Estimates for ideal, clean interfaces

Formula & Theory & Remark & Interfacial work of separation [J m⁻²] \\
\hline
Zr(0001) on top of TiSi(210) & surrogate r²SCAN+rVV10 & this method has passed no lab check, and failed one on pairs that react & 3.4 \\
fcc Cu(110)/orthorhombic Sr2Sn(101) junction & surrogate r²SCAN+rVV10 & this method failed a lab check: work of separation & 1.9 \\
L21 Co2MnAl(111)/rhombohedral RbHoS2(0001) junction & surrogate r²SCAN+rVV10 & this method failed a lab check: work of separation & 0.4 \\
fcc Pd(111)/monoclinic Nb6C5(11-1) junction & surrogate r²SCAN+rVV10 & - & 4.1 \\
L12 ScRh3(100)/D03 LaMg3(110) junction & surrogate r²SCAN+rVV10 & - & 3.9 \\
cubic SrTiO3(100)/tetragonal WO3(001) junction & surrogate r²SCAN+rVV10 & - & 0.6 \\
cubic BaTe(100)/rhombohedral BaGeF6(10-10) junction & surrogate r²SCAN+rVV10 & - & 0.4 \\
Fm-3m Pt(110) on R3m MoS2(0001) & surrogate r²SCAN+rVV10 & this method failed a lab check: work of separation & 1.8 \\
Ca(001) on top of TiB(101) & surrogate r²SCAN+rVV10 & this method has passed no lab check, and failed one on pairs that react & 2.2 \\
Fd-3m LaPt2(110) on P6/mmm ZrB2(0001) & surrogate r²SCAN+rVV10 & - & 4.1 \\
orthorhombic Sr2SnS4(100)/orthorhombic NaAlF4(010) junction & surrogate r²SCAN+rVV10 & - & 0.4 \\
cubic LaTe(100)/rhombohedral FeBO3(10-14) junction & surrogate r²SCAN+rVV10 & this method failed a lab check: work of separation & 1.4 \\